Estimates, from a fitted model

Columns: ML-estimated band gap [electron-volts]; ML-estimated volume per atom [Å³]; ML-estimated melting point [K]; ML-estimated Hill shear modulus [GPa]; ML-estimated highest optical phonon frequency [cm⁻¹]
Tl0.9In0.68Sn0.32Se2 1.56 28.5 888 13.2 227
SrTl(BS2)3 2.85 21.5 935 13.0 936
Sm2NaNbO6 (P2_1/c, No. 14) 3.94 13.25 2140 59 729
CdWSe4 1.35 25.3 1040 14.6 301
Sb1.96P0.04O5 3.51 12.21 1470 74 972
Yb2Sm2Ho2Si6O21 4.12 12.82 2149 65 1051
Rb3AgSb4Te8 0.62 35.7 810 12.7 156
Sr0.92Ba0.08Ir4In2Ge4 0.23 18.97 1634 65 304
Tm8Se7S5 2.45 25.5 1917 31.7 270
Mn3Si3Ag6PbS13 2.12 21.4 1128 16.8 531
Ag3Hg2Sb3I16 1.83 37.6 569 6.8 164
BO (boron monoxide) 5.20 11.31 1035 41.3 1528
LiGa0.86In0.14Te2 (I-42d, No. 122) 2.02 29.5 942 12.6 346
AlSCl7 (trichlorosulfonium tetrachloroaluminate) 3.32 28.6 303 4.52 564
InAs0.41P0.59 0.94 26.3 1229 32.0 321
Ga6Te10In 1.09 31.7 1021 15.6 254